A fitted model's guesses for known or invented materials:

## tetragonal InGa₃P₄ [I4̄2m, #121]
ML-r²SCAN results
direction-averaged coefficient of linear thermal expansion (CLTE) at 300 K: 5.4 ppm/K

## tetragonal Sr₂OSe [P4/m, #83]
ML-r2SCAN+rVV10 and HSE06 results
ε_∞: 4.07

## CaAu3Se4 [Pm-3n]
ML-r²SCAN results
bulk modulus B: 72 GPa

## Cmc21 ZrGeTe4(010) on F-43m GaP(100)
ML-r2SCAN+rVV10 with HSE06 band edges results
VBO (ZrGeTe₄ relative to GaP): 0.35 eV